the AlP/GaPSb (Sb fraction 0.0625) heterojunction, (001) orientation, at the in-plane lattice constant of Al0.9375Ga0.0625P was studied in ML-HSE06 with spin–orbit coupling (remark: this method failed a lab check), where its electron barrier from the first layer into the second equals 0.56 eV. the GaAsP (P fraction 0.375)/InAlP (In fraction 0.375) heterojunction, (001) orientation, at the in-plane lattice constant of GaAs0.375P0.625 was studied in ML-HSE06 with spin–orbit coupling (remark: this method failed a lab check), where its electron barrier from the first layer into the second equals -0.41 eV. the Zn0.5Cd0.0625Mg0.4375S0.25Se0.75/ZnSe heterojunction, (110) orientation, at the in-plane lattice constant of Ge was studied in ML-HSE06 with spin–orbit coupling (remark: this method failed a lab check), where its electron barrier from the first layer into the second equals -0.13 eV. Within ML-HSE06 with spin–orbit coupling, the AlP/GaAsP (P fraction 0.125) heterojunction, (001) orientation, at the in-plane lattice constant of Al0.1875Ga0.8125P (remark: this method failed a lab check) is found to have an electron barrier from the first layer into the second of 0.58 eV. Al0.875Ga0.125As0.1875Sb0.8125/In0.4375Al0.5625As0.75Sb0.25 on InP(001) was studied in ML-HSE06 with spin–orbit coupling (remark: this method failed a lab check), where its electron barrier from the first layer into the second equals -0.29 eV. the ZnMgS (Zn fraction 0.25)/In0.0625Al0.1875Ga0.75As heterojunction, (001) orientation, at the in-plane lattice constant of GaAs was studied in ML-HSE06 with spin–orbit coupling (remark: this method failed a lab check), where its electron barrier from the first layer into the second equals -0.28 eV. Within ML-HSE06 with spin–orbit coupling, Al0.25Ga0.75As0.75P0.25/Al0.125Ga0.875As on GaAs(110) (remark: this method failed a lab check) is found to have an electron barrier from the first layer into the second of -0.19 eV. Within ML-HSE06 with spin–orbit coupling, the In0.1875Al0.3125Ga0.5P/Al0.5Ga0.5As0.125P0.875 heterojunction, (110) orientation, at the in-plane lattice constant of GaAs (remark: this method failed a lab check) is found to have an electron barrier from the first layer into the second of -0.11 eV. GaAs0.3125Sb0.6875/Al0.125Ga0.875As0.75P0.25 on InP(001) was studied in ML-HSE06 with spin–orbit coupling (remark: this method failed a lab check), where its electron barrier from the first layer into the second equals -0.15 eV. AlAs0.875Sb0.125/GaAs0.5625P0.4375 on AlP(001) was studied in ML-HSE06 with spin–orbit coupling (remark: this method failed a lab check), where its electron barrier from the first layer into the second equals 0.62 eV. the AlAsP (P fraction 0.6875)/CdS heterojunction, (001) orientation, at the in-plane lattice constant of GaAs was studied in ML-HSE06 with spin–orbit coupling (remark: this method failed a lab check), where its electron barrier from the first layer into the second equals -0.58 eV. In0.6875Ga0.3125As0.625Sb0.375/In0.8125Ga0.1875As on GaSb(110) was studied in ML-HSE06 with spin–orbit coupling (remark: this method failed a lab check), where its electron barrier from the first layer into the second equals -0.29 eV. Within ML-HSE06 with spin–orbit coupling, the In0.625Al0.0625Ga0.3125P/In0.0625Al0.25Ga0.6875As0.5P0.5 heterojunction, (001) orientation, at the in-plane lattice constant of AlP0.875Sb0.125 (remark: this method failed a lab check) is found to have an electron barrier from the first layer into the second of 0.18 eV. Within ML-HSE06 with spin–orbit coupling, the ZnMgSe (Zn fraction 0.5625)/Si heterojunction, (001) orientation, at the in-plane lattice constant of InP (remark: this method failed a lab check) is found to have an electron barrier from the first layer into the second of -0.78 eV. the AlAs0.4375P0.0625Sb0.5/InAlAs (In fraction 0.875) heterojunction, (001) orientation, at the in-plane lattice constant of InP was studied in ML-HSE06 with spin–orbit coupling (remark: this method failed a lab check), where its electron barrier from the first layer into the second equals -0.86 eV. Within ML-HSE06 with spin–orbit coupling, Ge0.875Sn0.125/Si0.1875Ge0.8125 on Si0.5Ge0.5(001) (remark: this method failed a lab check) is found to have an electron barrier from the first layer into the second of 0.08 eV.